Machine-learning estimates, not calculations

Crystal & Space group & Case & Functional & Kinetic barrier to long-range diffusion [eV] \\
\hline
InP & F-43m & Ru_int [+2], zinc-blende & surrogate r2SCAN & 1.24 \\